| compound | theory | remark | ε(0) |
|---|---|---|---|
| amorphous Ge62Mg38 oxynitride with 54% N | ML-r2SCAN meta-GGA | a learned potential made the glass | 11 |
| amorphous Zr₂₈.₃Hf₃La₂.₄O₆₆.₃ | ML-r2SCAN meta-GGA | a learned potential made the glass | 24 |
| amorphous Al72Mo28 oxynitride with 11% N | ML-r2SCAN meta-GGA | a learned potential made the glass | 11 |
| amorphous Si₂₃La₆.₇Sc₅.₇O₆₄.₆ | ML-r2SCAN meta-GGA | a learned potential made the glass | 9 |